Machine-learning estimates for materials that may not exist

ML-HSE06 with spin–orbit coupling gives a Ga0.875In0.125P/aluminum phosphide heterostructure, strained to GaAs (001) (remark: this method failed a lab check) a valence band offset of In0.125Ga0.875P with respect to AlP of 0.57 eV.
ML-r2SCAN predicts that TiCd2 (P-3m1) has an estimated band-gap energy of 0.00 eV.
ML-r2SCAN with HSE06 band edges predicts that Mg_Li in LiMg2GaSe4 (I-42m) (Δμ at the growth limit of lowest defect ΔH_f) (remark: further charges may be stable) has an energy of defect formation with the Fermi level at the gap centre of -0.15 eV.
ML-r2SCAN and HSE06 predicts that Cd4Al6O12S (I-43m) has a static ε_r of 6.54.